{"formula": "Cs2Al2OTe3", "sg": "P-1", "xc": "ML-r2SCAN", "high-frequency dielectric constant ε∞ (r2SCAN)": 4.01}
{"formula": "Ho2Te4O11", "sg": "C2/c", "xc": "ML-r²SCAN0", "low-frequency dielectric constant": 18.3}
{"formula": "non-crystalline tantalum titanium bismuth oxide (Ta₀.₅₁Ti₀.₃₈Bi₀.₁₁O₂.₂)", "xc": "ML-r²SCAN with HSE06's shift", "remark": "a learned potential made the glass; this method failed a lab check", "predicted optical band gap (Tauc) [eV]": 4.16}
{"formula": "orthorhombic Fr₂Pt₃S₄", "sg": "Fmmm, #69", "xc": "ML-r²SCAN+rVV10", "remark": "without LO-TO splitting", "highest optical phonon frequency at Γ [1/cm]": 374}
{"formula": "tetragonal Bi₅Si₃", "sg": "I4/mcm, #140", "case": "(111) face", "xc": "ML-PBEsol", "E_vac − EF [eV]": 4.11}
{"formula": "As (0001) [R-3m] deposited on CsGeI₃ (11-20) [R3m]", "xc": "ML-r²SCAN+rVV10", "remark": "this method failed a lab check", "ideal work of separation (W_sep) [J/m²]": 0.16}
{"formula": "hexagonal YNi₅Rh", "sg": "P6₃/mmc, #194", "case": "paired Ni-on-Rh and Rh-on-Ni antisites, charge: 0", "xc": "ML-r2SCAN", "energy required to interchange two atoms on nearby lattice sites [eV]": -0.08}
{"formula": "Mg6Be8Cd3Te9S8", "sg": "Cm", "xc": "ML-r2SCAN", "isotopically pure average lattice thermal conductivity at 300 K (r2SCAN, BTE) [W/m-K]": 6.9}
{"formula": "Ca₅Au₂ on ZnO (000-1)", "xc": "ML-r²SCAN with HSE06 band edges", "remark": "this method failed a lab check", "Schottky barrier height for electrons [eV]": -0.06}
{"formula": "orthorhombic BiCrO₃", "xc": "ML-r2SCAN", "remark": "without LO-TO splitting", "highest optical phonon frequency at Γ [1/cm]": 653}
{"formula": "cubic SrS", "sg": "Fm-3m, #225", "case": "V_Sr migration, ion charge: 2, path: the easiest", "xc": "ML-HSE06 on a learned potential's paths", "migration energy [eV]": 1.85}
{"formula": "orthorhombic TlReCl₃O₄", "sg": "Cmcm, #63", "xc": "ML-GW (G0W0 from r²SCAN)", "predicted band-gap energy [eV]": 2.68}
{"formula": "RhTaMoO7", "sg": "P-1", "case": "Fe on Ta's site, in the growth that favours it most", "xc": "ML-r²SCAN with HSE06 band edges", "remark": "further charges may be stable", "E_form (EF at midgap) [eV]": 1.18}
{"formula": "TaSn2 on AlGaAs2(110)", "xc": "ML-r²SCAN with HSE06 band edges", "remark": "this method failed a lab check", "Schottky barrier height for electrons [eV]": 1.03}
{"formula": "orthorhombic Mg₂TiGa₁₆Cu₁₀Pt", "sg": "Imm2, #44", "xc": "ML-r2SCAN", "bulk modulus B0 [GPa]": 106}
{"formula": "a-Ni-B-Co-Hf (21 at.% B, 14 at.% Co and 9 at.% Hf, balance Ni)", "xc": "ML-r2SCAN", "remark": "a learned potential made the glass", "formation energy relative to the pure elements [eV atom⁻¹]": -0.19}